{"compound": "CsHgAsSe3", "space_group": "P2_1/c, #14", "method": "ML-r2SCAN+rVV10 shifted to the HSE06 gap", "refractive index at 589 nm": 2.82}
{"compound": "SrScAgS3", "space_group": "P2_1/m, #11", "method": "ML-r2SCAN and r2SCAN+rVV10", "ε_ion": 10.6}
{"compound": "LaGaSe3", "space_group": "P2_1/m, #11", "method": "ML-r2SCAN+rVV10", "predicted direct-gap volume deformation potential a_V [eV]": 1.51}
{"compound": "Ca4Co3Ni2Pd3O3", "space_group": "P3m1, #156", "method": "ML-r2SCAN meta-GGA", "reflectivity at 633 nm [%]": 47.4}
{"compound": "SmCoSi3", "space_group": "I4mm, #107", "method": "ML-r2SCAN meta-GGA", "DOS at E_F [per eV per atom]": 0.301}
{"compound": "Ni3Rh2B2", "space_group": "C2/m, #12", "method": "ML-r2SCAN meta-GGA", "localized surface plasmon resonance quality factor −ε_1/ε_2 at 633 nm": 0.40}
{"compound": "Mn2Nb2O7", "space_group": "Pmna, #53", "method": "ML-r2SCAN+U", "energy change from FM to the most stable non-FM ordering [meV per magnetic atom]": -11}
{"compound": "Ba2CuGe2", "space_group": "I4/mmm, #139", "method": "ML-r2SCAN meta-GGA", "position of the reflectivity dip [nm]": 482}
{"compound": "S22H12I2", "space_group": "P2_1/c, #14", "method": "ML-r2SCAN+rVV10", "splitting of the top two valence bands [eV]": 0.001}
{"compound": "potassium triselenide", "space_group": "Cmc2_1, #36", "system": "at 300 K", "method": "ML-r2SCAN+rVV10", "percent of heat-carrying phonon scattering due to four-phonon processes": 10.0}
{"compound": "Y4PdMn3", "space_group": "Pmm2", "method": "ML-r2SCAN meta-GGA", "average volume per atom [A^3/atom]": 23.5}
{"compound": "Be6BPO4N4", "space_group": "Pmn21", "method": "ML-r2SCAN meta-GGA", "Debye temperature [K]": 1036}
{"compound": "TiInCoNi", "space_group": "P-6, #174", "method": "ML-r2SCAN meta-GGA", "reflectance at the dip minimum [%]": 48.9}
{"compound": "CaGa2Si2", "space_group": "I4/mmm, #139", "method": "ML-r2SCAN meta-GGA", "resistivity–mean free path product along the worst axis [×10⁻¹⁶ Ω m²]": 47.3}
{"compound": "Ti4GaC2Bi", "space_group": "P-6m2, #187", "method": "ML-r2SCAN meta-GGA", "interband part of Im ε(ω) at a photon energy of 1.5 eV": 23.0}
{"compound": "Sr5In4O4S7", "space_group": "Imm2, #44", "method": "ML-r2SCAN+rVV10 shifted to the HSE06 gap", "refractive index at 589 nm": 2.27}
{"compound": "Pt(111) on Ta2C(01−11) (anti-CdI2 structure)", "method": "ML-r2SCAN+rVV10", "interfacial distance [Å]": 2.12}
{"compound": "Nb2Mn4C5", "space_group": "Ibam, #72", "method": "ML-DFT (PBEsol)", "energy change from FM to the most stable non-FM ordering [meV per magnetic atom]": -6}
{"compound": "NbPt3Si", "space_group": "C2/m, #12", "method": "ML-r2SCAN meta-GGA", "ratio of absorption cross-section to particle volume for a small sphere suspended in water at wavelengths of 700 to 1350 nm [μm²/μm³]": 4.05}
{"compound": "Nb2CrTe2Se4", "space_group": "C2/m", "method": "ML-r2SCAN+rVV10", "Young's modulus of elasticity [GPa]": 48.3}
{"compound": "cesium tetraiodozincate", "space_group": "Pnma, #62", "method": "ML-HSE06 hybrid DFT", "predicted direct band gap with SOC [eV]": 4.09}
{"compound": "Tl(0001) deposited on CoSi(001)", "method": "ML-r2SCAN+rVV10", "remark": "this method failed a lab check", "equilibrium contact angle [deg]": 0}
{"compound": "Re3WOs", "space_group": "Pmma", "method": "ML-r2SCAN meta-GGA", "max. atomic moment [μ_B]": 0.40}
{"compound": "CaNi2SbP", "space_group": "I4mm, #107", "method": "ML-r2SCAN meta-GGA", "ratio of absorption cross-section to particle volume for a small sphere suspended in water at wavelengths of 700 to 1350 nm [μm²/μm³]": 8.9}
{"compound": "YAg", "space_group": "Cmcm, #63", "method": "ML-r2SCAN meta-GGA", "interband part of Im ε(ω) at a photon energy of 0.75 eV": 53}
{"compound": "LaAg5Ti7", "space_group": "Imm2, #44", "method": "ML-r2SCAN meta-GGA", "maximum plasma frequency [eV]": 2.23}
{"compound": "Ba2UNpO6", "space_group": "P-1", "system": "(010) surface, from the bulk band edges", "method": "ML-r2SCAN+U", "electron affinity [eV]": 1.15}
{"compound": "Sm8Zn4Bi9", "space_group": "Fm-3m, #225", "method": "ML-r2SCAN+rVV10", "remark": "4f moments left out", "total magnetic moment per atom [Bohr magnetons per atom]": 0.000}
{"compound": "Hf4NbN4", "space_group": "I4/m, #87", "system": "V_N⁰", "method": "ML-r2SCAN meta-GGA", "total magnetic moment change ΔM upon vacancy formation [μ_B]": 0.001}
{"compound": "MnAl2", "space_group": "R3m", "method": "ML-r2SCAN meta-GGA", "absorptive part ε_2 of the interband dielectric function averaged from 800 to 2500 nm": 42.1}
{"compound": "KPtAg", "space_group": "Imma, #74", "method": "ML-r2SCAN+rVV10", "total magnetic moment per atom [Bohr magnetons per atom]": 0.000}
{"compound": "CsYSe2", "space_group": "R-3m, #166", "system": "at 300 K", "method": "ML-r2SCAN+rVV10", "median phonon group velocity (heat-carrying modes) [km s⁻¹]": 1.77}